These notes report only estimates from a machine-learned model of what the named methods would give, not calculations or measurements. Some random noise has been added.

For a substitutional C atom where Pt3Ga (relaxed from COD 1523390) meets Si(001) (remark: an idealized interface), the interface segregation energy (referenced to the dopant inside the semiconductor, negative if the best interface site attracts it) at the estimated r2SCAN level of theory is -0.83 eV.
Note on a defect pair in SiGe (F-43m) with an extra Al atom between lattice sites next to the Na interstitial: pair stabilization energy (energy saved by combining two neutral defects into a neutral complex) with estimated HSE06 is 0.8 eV.
Estimated r2SCAN+rVV10 | IrO2(101) (rutile structure) coated with Pd(111), with 4.1e14 atoms/cm² of H at the boundary (remark: this method has passed no lab check, and failed one on pairs that react) | relaxed interfacial work of separation | about 2.0 J/m²
Note that the estimated r2SCAN interfacial segregation energy for Se at a site normally held by Si at the interface of Tl (hcp) on SiGe(110) (remark: an idealized interface) is about -2.8 eV.
The estimated r2SCAN segregation energy per dopant atom for Mo2C on SiGe(001) with interstitial Fe at the interface (remark: an idealized interface) is -2.32 eV.
The short answer is that the estimated r2SCAN interface segregation energy (referenced to the dopant inside the semiconductor, negative if the best interface site attracts it) for an interstitial Ti atom at the interface that Si(001) forms with amorphous Al0.6Si0.4O1.7 (remark: an idealized interface; a learned potential made the glass) is about 0.3 eV.
If you need the pair stabilization energy (energy saved by combining two neutral defects into a neutral complex) for the C-on-Ti substitution immediately neighbouring B substituting for Ti in TiO2 (I41/amd), estimated HSE06 gives about 0.98 eV.
The table lists the estimated HSE06 pair binding energy (neutral charge states, negative if unbound) for one N atom in place of a host C atom with the Sc_Si substitutional defect as its nearest neighbour in 4H-SiC as 3.4 eV.
The estimated r2SCAN functional places the segregation energy (dopant energy at the best interface site minus that inside the semiconductor) for Nb at an interstitial site at the buried interface of PdGa-covered Si(111) (remark: an idealized interface) at about -1.5 eV.
Modelling VIr (relaxed from COD 2310206) on Si(001) with an extra vanadium atom between lattice sites at the interface (remark: an idealized interface) with estimated r2SCAN, one finds that the bulk-to-interface segregation energy is -1.6 eV.
Question: For the Mo interstitial immediately neighbouring Sb occupying one O site in rutile SnO2, what is the defect binding energy (pair and separate parts all uncharged, positive means bound) in estimated HSE06? Answer: about 0.41 eV.
